Surrogate-model predictions.

Crystal & Symmetry & Theory & Lowest plasma frequency [eV] \\
\hline
Sc$_5$In$_{16}$Ni$_3$Pd$_9$ & P4/mmm & ML-DFT (r2SCAN) & 2.38 \\
CaAuInSn$_2$ & Imm2 & ML-DFT (r2SCAN) & 3.45 \\
Ca$_2$Ir$_2$Sn$_2$B & C2/m & ML-DFT (r2SCAN) & 2.02 \\
BaAgZn2 & R3m & ML-DFT (r2SCAN) & 2.87 \\
Ca$_2$Rh$_4$Zn$_2$B & I4/mmm & ML-DFT (r2SCAN) & 3.93 \\
LaFe11Sb2Pd & Pmmm & ML-DFT (r2SCAN) & 2.78 \\
Ca2InO6 & P-31m & ML-r2SCAN+U & 1.10 \\
SnPt2Si & P6222 & ML-DFT (r2SCAN) & 3.55 \\
CeIr$_5$ & P6/mmm & ML-DFT (r2SCAN) & 4.20 \\
Ba$_2$FePdZn$_6$ & R$\bar{3}$m & ML-DFT (r2SCAN) & 1.92 \\
CuAu5Al4 & Immm & ML-DFT (r2SCAN) & 5.65 \\
Ti3Au3Pt2 & Pmmm & ML-DFT (r2SCAN) & 2.68 \\